A fitted model's guesses for known or invented materials (not simulated directly):

Calculations on the (012) surface of YPdPtAg [Pmmm] with ML-r2SCAN yield a vacuum work function of 3.98 eV.